Estimates for ideal, clean interfaces

Formula; Functional; Remark; Work of separation [J/m²]
PdSi(011) covered by K(110); estimated r2SCAN+rVV10; this method has passed no lab check, and failed one on pairs that react; 1.39
I4̄3d Sc₄C₃(110) on a F4̄3m BN(110) substrate; estimated r2SCAN+rVV10; -; 2.08
Pm3̄m TmIn₃(111) on an I4/mcm CuAl₂(110) substrate; estimated r2SCAN+rVV10; -; 1.89
P6₃/mcm Sc₅Ge₃(0001) on a P4/mmm K₂PdCl₄(100) substrate; estimated r2SCAN+rVV10; this method failed a lab check: work of separation; 1.59
P6/mmm TaB₂(0001) on a Pm3̄m ThTe(110) substrate; estimated r2SCAN+rVV10; -; 3.01
Fm3̄m Co₂FeAl(100) on a P4̄m2 Si₃Ge(110) [diamond structure (100)] substrate; estimated r2SCAN+rVV10; this method failed a lab check: work of separation; 4.11
P6/mmm LaGa2(10-11) on R-3m B6As(01-12); estimated r2SCAN+rVV10; this method failed a lab check: work of separation; 2.16
Fm-3m HfN(100) on Pm-3m TbHg(111); estimated r2SCAN+rVV10; -; 2.16
P2₁2₁2₁ BaSiO₃(001) on an I4̄2d AgGaTe₂(110) substrate; estimated r2SCAN+rVV10; -; 0.42
Cmcm Pd₃Te₂(110) on a P6₃/mmc WS₂(0001) substrate; estimated r2SCAN+rVV10; this method failed a lab check: work of separation; 0.34
Fm-3m PaN(111) on Pnma Ni2Si(001); estimated r2SCAN+rVV10; -; 4.09
Pm3̄m MgAg(110) on a P6₃/mmc BaAgSb(101̄2) substrate; estimated r2SCAN+rVV10; this method failed a lab check: work of separation; 1.24
Pnma SnSe(100) on C2/m AlNbO4(20-1); estimated r2SCAN+rVV10; -; 0.26
Fd-3m Si(111) on Fm-3m MgSe(100); estimated r2SCAN+rVV10; -; 1.11
Fm3̄m TaC(100) on a R3̄m MgCN₂(011̄2) substrate; estimated r2SCAN+rVV10; this method failed a lab check: work of separation; 1.1
P42/mnm TaO2(100) on I4/mmm TiAl3(101); estimated r2SCAN+rVV10; -; 2.05
P4₂/mnm Ti₂N(111) on a P4/nmm CaHI(001) substrate; estimated r2SCAN+rVV10; this method failed a lab check: work of separation; 0.46
P3̄m1 HfSe₂(0001) on an I4₁/amd CaCrO₄(100) substrate; estimated r2SCAN+rVV10; -; 0.3
ZnO(112̄0) covered by Sr(111); estimated r2SCAN+rVV10; this method failed a lab check: a work of adhesion's change between two substrates; 1.58
C2 Ni₅Ge₃(110) on a P2₁2₁2 Pd₇Se₄(010) substrate; estimated r2SCAN+rVV10; -; 2.79
I4/mmm ZrH2(101) on Fd-3m YNi2(110); estimated r2SCAN+rVV10; -; 2.72
C2/m Ni₃Sn₄(100) on a R3̄m KNdS₂(0001) substrate; estimated r2SCAN+rVV10; this method failed a lab check: work of separation; 0.51
Cmc2₁ Bi₂SiO₅(110) on a Pnma LaRhO₃(100) substrate; estimated r2SCAN+rVV10; -; 1.49
P4/nmm ZrSiS(001) on Pm-3m ZrRu(110); estimated r2SCAN+rVV10; -; 2.04